Values estimated by a neural network for possibly hypothetical materials (not calculations):

Within ML-r2SCAN+rVV10, orthorhombic ScRhO3 (121) in Pnma, no. 62 is found to have a valence band maximum below the vacuum level of 5.45 eV. tetragonal ZrVFePd6Pt7 in I-4m2, no. 119 was studied in ML-r2SCAN, where its E_form equals -0.47 eV per atom. triclinic Ca4NiHf3O12 in P-1, no. 2 was studied in ML-r2SCAN, where its hole effective mass mh* equals 3.5 mₑ. monoclinic Li6Nd(BO3)3 in P2_1/c, no. 14 (at 300 K) was studied in ML-r2SCAN, where its kL (no isotope scattering) equals 1.99 W/(m K). Within ML-r2SCAN+rVV10 with HSE06 band edges, ML BiOBr supported on Tl(10-10) (remark: this method failed a lab check) is found to have an n-type barrier height of -0.48 eV. a cubic V(110)/hexagonal LaSeF(10-12) junction, lattice match 2 was studied in ML-r2SCAN+rVV10 (remark: this method failed a lab check), where its interfacial work of separation equals 1.91 J m-2. a cubic CaF2(111)/tetragonal Hf2Si(211) junction was studied in ML-r2SCAN+rVV10 (remark: this method failed a lab check), where its interfacial work of separation equals 1.00 J m-2. P-doped Ru at 450 K was studied in ML-r2SCAN, where its Gibbs free energy of grain boundary segregation equals -1.43 eV. BaZnBr4 in Pnna was studied in ML-r2SCAN, where its hole effective mass mh* equals 3.15 mₑ. crystalline HfWC2/HfO2, with 4.5 O/nm² at the interface was studied in ML-r2SCAN (remark: a learned potential made the glass; this method failed a lab check), where its effective work function equals 3.86 eV. Within ML-r2SCAN, hexagonal ScCuSb in P-6m2, no. 187 is found to have a plasma frequency of 3.38 eV. Within ML-r2SCAN, rhombohedral Zr3C2O2 in R-3m, no. 166 is found to have a bulk modulus of 192 GPa.